A fitted model's guesses for materials that may not exist (not first-principles results).

Within ML-HSE06, Be3In2O4 in P63/mmc is found to have an electronic polarizability α$_e$ of 14.8 Å³ per formula unit.
Within ML-HSE06, MnO$_6$Sb$_2$ in C2/c is found to have an electronic polarizability α$_e$ of 13.0 Å³ per formula unit.
Within ML-HSE06, Zn2CrSbO6 in P21/m is found to have an electronic polarizability α$_e$ of 13.2 Å³ per formula unit.
Within ML-r2SCAN, F$_3$La in P6$_3$/m is found to have an electronic polarizability α$_e$ of 4.75 Å³ per formula unit.
BaFe$_2$OSe$_2$ in Pmmn was studied in ML-r2SCAN and HSE06, where its electronic polarizability α$_e$ equals 21.0 Å³ per formula unit.
Bi$_3$Er$_4$O$_{14}$V in I4$_1$/amd was studied in ML-PBEsol+U, where its electronic polarizability α$_e$ equals 42.8 Å³ per formula unit.
Within ML-r2SCAN and HSE06, La$_4$Mn$_3$O$_7$S$_4$Y in P$\bar{3}$c1 is found to have an electronic polarizability α$_e$ of 47.4 Å³ per formula unit.
CsAlTe2 in R-3m was studied in ML-r2SCAN, where its electronic polarizability α$_e$ equals 21.8 Å³ per formula unit.